tetragonal Ba2OTe(001)/tetragonal CuGaSe2(110) junction by ML-r2SCAN+rVV10 with HSE06 band edges => valence band discontinuity ΔE_v (positive if higher in Ba2OTe) -0.1 eV
GeS monolayer/VTe2 by ML-r2SCAN+rVV10 => unrelaxed work of adhesion 0.3 J m⁻²
Al0.5625Ga0.4375As0.4375P0.5625/In0.75Ga0.25P on GaAs(110) by ML-HSE06+SOC (remark: this method failed a lab check) => valence band discontinuity ΔE_v (positive if higher in Al0.5625Ga0.4375As0.4375P0.5625) -0.2 eV
rhombohedral Sr3P2O8(0001)/cubic InP(110) junction by ML-r2SCAN+rVV10 with HSE06 band edges => valence band discontinuity ΔE_v (positive if higher in Sr3P2O8) -1.4 eV
glassy Al2O3-SiO2-Ta2O5 (molar ratio 48.4:43.8:7.8) by an ML model of a learned potential => mass density (ρ) 3.3 g cm⁻³
Ca3Hf2Cu3Ni9Au (space group Pc) by ML-r²SCAN => free-carrier plasma frequency 2.9 eV
BiOBr monolayer/Sn(100) by ML-r2SCAN+rVV10 => unrelaxed work of adhesion 0.3 J m⁻²
SrPtTeO6 (space group P312), (11-22) surface, from the bulk band edges by ML-HSE => ionization potential 7.4 eV
Hf5In2(01-12) (space group R-3m) by ML-r²SCAN => surface formation energy 1.7 J m⁻²
Sc6Ru5Pt (space group Cmmm) by ML-r²SCAN => K_0 155 GPa
ZrNb3B4(110) (space group Pmm2) by ML-RPBE => O adsorption energy (RPBE) -2.1 eV
Er3Cd6In4Ga14 (space group P2/c) by ML-r²SCAN (remark: 4f levels left out) => estimated bandgap energy 0.0 eV
glassy SnO2-PbO-HfO2 (molar ratio 60:24:16) by ML-r2SCAN+rVV10 (remark: a learned potential made the glass) => mass density (ρ) 7.4 g cm⁻³
amorphous Ti0.6Sc0.4O1.31N0.33/GaN gate stack by ML-r2SCAN with hybrid band edges (remark: a learned potential made the glass; this method failed a lab check) => electron barrier height 0.5 eV
fcc Al(110) contact to cubic SiC2N4(100), coincidence cell 2 by ML-r2SCAN+rVV10 with HSE06 band edges (remark: this method failed a lab check) => Schottky barrier height for electrons 2.8 eV
Bi12HfO20 (space group P42/n) by ML-r²SCAN => mean linear CTE at 300 K 12 ppm/°C
amorphous Ge35Sb15As15Se35 by ML-r2SCAN with HSE06's shift (remark: a learned potential made the glass; this method failed a lab check) => estimated band gap energy by the Tauc method 0.6 eV
Li2Mo3Se3S (space group P1) by ML-HSE => estimated bandgap energy 2.0 eV
Li5PtSb4 (space group C2/m), (20-1) surface by ML-r²SCAN => surface formation energy 0.4 J m⁻²
ZrSe3 monolayer/TiC(100) by ML-r2SCAN+rVV10 with HSE06 band edges (remark: this method failed a lab check) => Schottky barrier height for electrons 0.4 eV
Li2Mn2Bi2HF (space group P-1) by ML-r2SCAN+rVV10 and PBEsol+U => ε_s 24
fcc Pt, dilute Sr dopant by ML-r²SCAN => ΔH_sol (elemental solute reference) -0.4 eV
Fe2Mn5Si (space group Pbam), (201) surface by ML-r²SCAN => E_ads(O) from r2SCAN -1.5 eV
C2/m SrBi2O4(100) on F-43m TmNiSb(100) by ML-r2SCAN+rVV10 with HSE06 band edges (remark: 4f levels left out) => valence band discontinuity ΔE_v (positive if higher in SrBi2O4) -3.1 eV